Predictions of a model fitted to DFT:

| Crystal | Space group | Theory | K0 [GPa] |
|---|---|---|---|
| ZnIrFe4 | F-43m, No. 216 | ML-r2SCAN meta-GGA | 181 |
| Na2NbAgTe2O2 | Pc | ML-r²SCAN+rVV10 | 34 |